Calculated results with some random noise added

crystal & system & functional & pair binding energy (Ti_Hf(0) + O_i(-2) → Ti_Hf–O_i(-2)) [eV] \\
\hline
monoclinic HfO2 & substitutional Ti on the Hf site in the first coordination shell of an extra O atom between lattice sites & approximate HSE06 & 0.47 \\